* CrCoRhGe (chromium cobalt rhodium germanide) (F-43m): ML-r2SCAN Poisson's ratio 0.349
* Zr2P (I4/mmm): ML-r2SCAN Poisson's ratio 0.311
* intermetallic LaCa5 (P-62m): ML-r2SCAN Poisson's ratio 0.270
* intermetallic Nb6IrZn (Pm-3): ML-r2SCAN Poisson's ratio 0.307
* Y2TaIrO6 (yttrium tantalum iridium oxide) (P21/c): ML-r2SCAN Poisson's ratio 0.342
* Y8H2Cu2O6 (P-1): ML-r²SCAN+rVV10 Poisson's ratio 0.279
* intermetallic La9Pb2Zn (P4/mmm): ML-r2SCAN Poisson's ratio 0.258
* Y4TiMoC4 (yttrium titanium molybdenum carbide) (P42/mnm): ML-r2SCAN Poisson's ratio 0.244
* Nb2CSeS (P3m1): ML-r²SCAN+rVV10 Poisson's ratio 0.225
* NiRu3P3S5 (R3): ML-r2SCAN Poisson's ratio 0.225
* In2SiO4 (Fd-3m): ML-r2SCAN Poisson's ratio 0.359
* intermetallic AlZn7Cu8Au16 (Fm-3m): ML-r2SCAN Poisson's ratio 0.422
* La2RuC4 (lanthanum ruthenium carbide) (Ibam): ML-r2SCAN Poisson's ratio 0.344
* H16C12S3O5 (P21): ML-r²SCAN+rVV10 Poisson's ratio 0.292
* ScGaSeO6 (P-31c): ML-r2SCAN Poisson's ratio 0.276
* intermetallic FeCu2Ni3 (P6/mmm): ML-r2SCAN Poisson's ratio 0.316
* intermetallic DyNi2Zn3 (P6/mmm): ML-r2SCAN Poisson's ratio 0.309
* ErCo2Ge2 (Cm): ML-r2SCAN Poisson's ratio 0.257
* Fe3PbSi2 (iron lead silicide) (P6/mmm): ML-r2SCAN Poisson's ratio 0.267
* CrNi2PdP (chromium nickel palladium phosphide) (P4/mmm): ML-r2SCAN Poisson's ratio 0.330
* CaPt2Ge2 (Fddd): ML-r2SCAN Poisson's ratio 0.417
* intermetallic SrAuIn4 (Pmma): ML-r2SCAN Poisson's ratio 0.354
* LaMn4Sn4As2 (lanthanum manganese tin arsenide) (Amm2): ML-r2SCAN Poisson's ratio 0.246
* intermetallic Y3La3CuGa2 (Fmm2): ML-r2SCAN Poisson's ratio 0.302
* Ag2Zn3In4Ga (P-4m2): ML-r2SCAN Poisson's ratio 0.386
* Sr2Mn2C5 (strontium manganese carbide) (Pbam): ML-r²SCAN+U Poisson's ratio 0.262
* intermetallic ZnRuIrAl (F-43m): ML-r2SCAN Poisson's ratio 0.295
* CuAg8 (I4/mmm): ML-r2SCAN Poisson's ratio 0.372
* intermetallic ScCoGa6 (P4/mmm): ML-r2SCAN Poisson's ratio 0.324
* C7H9Cl4Pb2NO (P-1): ML-r²SCAN+rVV10 Poisson's ratio 0.332
* intermetallic La2Y3Mg2 (Cmmm): ML-r2SCAN Poisson's ratio 0.259
* Ba3Cu4Sb2 (C2/m): ML-r2SCAN Poisson's ratio 0.269